compound  space group  system  method  WF [eV]
Gd2RuB6  Pbam  (211) surface  ML-r2SCAN meta-GGA  3.55
intermetallic WRh₃(111) slab  Pm3̄m  -  ML-r2SCAN meta-GGA  5.18
Ba₃ZnN (barium zinc nitride)  Cmcm  (130) slab  ML-r2SCAN meta-GGA  2.33
TaGe2  C2/m  (20-1) surface  ML-r²SCAN+rVV10  4.68
intermetallic BaCuAgSn₂(100) slab  I4̄m2  -  ML-r2SCAN meta-GGA  3.67
YZn2Al2  I4/mmm  (116) surface  ML-r2SCAN meta-GGA  4.04
intermetallic BaAu(110) slab  Cmcm  -  ML-r²SCAN+rVV10  2.50
La6Ti3In2B4C9  P-3m1  (10-10) surface  ML-r2SCAN meta-GGA  2.69
intermetallic Y₁₁Ni₄Zn₉(010) slab  Cmmm  -  ML-r2SCAN meta-GGA  3.22
intermetallic TaMo₂(022̄1) slab  P3̄m1  -  ML-r2SCAN meta-GGA  3.95
Na₆SiSn₂(011̄5) slab  R3̄m  -  ML-r²SCAN+rVV10  2.61
intermetallic MoNi₂Cu(331) slab  Fm3̄m  -  ML-r2SCAN meta-GGA  4.76
CuNi₂₀Sn₃Se₁₀ (copper nickel tin selenide)  I4mm  (100) slab  ML-r2SCAN meta-GGA  4.70
Y₇Mg₁₄Sc₂Ni₇Ag₇(101) slab  I4̄m2  -  ML-r2SCAN meta-GGA  3.47
PrOSn(101) slab  Pnma  -  ML-r2SCAN meta-GGA  3.24
Sc₄AuInC₂ (scandium gold indium carbide)  P6̄m2  (0001) slab  ML-r2SCAN meta-GGA  4.06
Ti3InN  Pm-3m  (100) surface  ML-r2SCAN meta-GGA  3.63
YGe₂La(101) slab  P4/mmm  -  ML-r2SCAN meta-GGA  3.30
Au2Ga  Fd-3m  (111) surface  ML-r2SCAN meta-GGA  4.70
Sc₂YN₂ (scandium yttrium nitride)  R3̄m  (0001) slab  ML-r2SCAN meta-GGA  4.15
Mo₃O₂ (molybdenum oxide)  R3̄m  (011̄5) slab  ML-r2SCAN meta-GGA  4.19
Y₂Mg₁₂In₆Ni₂Rh₁₅(100) slab  Cm  -  ML-r2SCAN meta-GGA  3.99
intermetallic Zr₃ZnTi(112̄0) slab  R3̄c  -  ML-r2SCAN meta-GGA  4.02
RbSnTe₂ (rubidium tin telluride)  I4/mcm  (100) slab  ML-r²SCAN+rVV10  4.19